Estimates for ideal, clean interfaces

Q: What does ML-predicted r²SCAN+rVV10 give for an orthorhombic PbBr2 (001)/rhombohedral RbTmS2 (0001) junction?
A: The interface separation energy is 0.26 J m⁻².

Task: estimate the ML-predicted r²SCAN+rVV10 result for P6/mmm MgB2(10-10) on Fm-3m LiI(100) (remark: this method failed a lab check: work of separation).
Answer: interface separation energy 0.63 J m⁻²

Task: estimate the ML-predicted r²SCAN+rVV10 result for P-3m1 Li2CeP2(10-11) on R-3m RbYS2(10-11).
Answer: interface separation energy 0.86 J m⁻²

Task: estimate the ML-predicted r²SCAN+rVV10 result for an orthorhombic ScAlN2 (010) [wurtzite (10-10)]/rhombohedral NaHF2 (01-12) junction.
Answer: interface separation energy 1.46 J m⁻²